crystal; space group; functional; result
Cu5Ni2Zn2; Cm, #8; ML-r2SCAN meta-GGA; spectral reflectance R(λ) at 550 nm 63.2 %
Bi10Ca2Gd2Y3; P-62m, #189; ML-r2SCAN+rVV10; ΔE_f with SOC -0.83 eV/atom
C9H11P3O2S; P-1, #2; ML-r2SCAN+rVV10; energy difference between the first and second conduction bands 0.08 eV
BCo3Hf2Mg2O12; Cmce, #64; ML-r2SCAN meta-GGA; cohesion energy calculated with SO coupling 5.98 eV/atom